Eu3Co2Ge4 is known to have a room-temperature ML-estimated Vickers hardness H_V of 3.68 GPa.